Estimated by a model fitted to DFT

We ran ML-predicted HSE06 on Mg replacing B adjacent to La replacing B (Mg(B)–La(B)) in cubic BAs (F-43m) and found that its binding energy (positive if they attract) (La_B(0) + Mg_B(-1) + h⁺ → La_B–Mg_B(0)) is 0.34 eV.
When N migration by the interstitial mechanism in HfO2 (P21/c) (monoclinic, charge -1) is calculated with ML-HSE06, the migration barrier is 2.09 eV.
When interstitial I (I(i)) diffusion in HfSiO4 (I4_1/amd) (zircon-type, q = +1) is calculated with estimated r2SCAN, the migration barrier is 0.29 eV.
When an interstitial H atom adjacent to Zn replacing Al (H(i)–Zn(Al)) in aluminum arsenide AlAs is calculated with ML-predicted HSE06 (remark: shallow levels aren't counted), the transition level above valence band (0/-2) is 1.65 eV.
We ran surrogate HSE06 on P replacing Zr adjacent to Mg replacing Hf (P(Zr)–Mg(Hf)) in ordered Hf0.5Zr0.5O2 (Pc) (an ordered alloy) (remark: shallow levels aren't counted) and found that its transition level below conduction band (-1/-3) is 0.96 eV.
We ran ML-estimated HSE06 on interstitial Co (Co(i)) diffusion in SiC (P6_3mc) (4H, q = +3) and found that its migration barrier is 3.42 eV.
When Be on Zr's site next to Nb on Zr's site in monoclinic ZrO2 (P21/c) is calculated with ML-HSE06 (remark: shallow levels aren't counted), the transition level above valence band (-2/-3) is 4.79 eV.
We ran ML-predicted HSE06 on Mn replacing Al adjacent to B replacing Al (Mn(Al)–B(Al)) in aluminum nitride AlN and found that its binding energy (positive if they attract) (B_Al(0) + Mn_Al(+1) → B_Al–Mn_Al(+1)) is 0.33 eV.
We ran ML-predicted HSE06 on an interstitial N atom adjacent to P replacing Sn (N(i)–P(Sn)) in α-SnO (P4/nmm) and found that its binding energy (positive if they attract) (P_Sn(+1) + N_i(-1) → P_Sn–N_i(0)) is 1.25 eV.
When Mg replacing Si adjacent to B replacing Si (Mg(Si)–B(Si)) in Si2N2O (Cmc2_1) is calculated with ML-estimated HSE06 (remark: shallow levels aren't counted), the transition level below conduction band (0/-1) is 5.16 eV.
When B replacing Ga adjacent to Al replacing Ga (B(Ga)–Al(Ga)) in beta-Ga2O3 is calculated with ML-estimated HSE06, the binding energy (positive if they attract) (Al_Ga(0) + B_Ga(+1) → Al_Ga–B_Ga(+1)) is 0.04 eV.
We ran ML-HSE06 on an interstitial Na atom adjacent to an interstitial Co atom (Na(i)–Co(i)) in molybdenite (MoS2) (P6_3/mmc) (remark: shallow levels aren't counted) and found that its transition level above valence band (+2/+1) is 0.89 eV.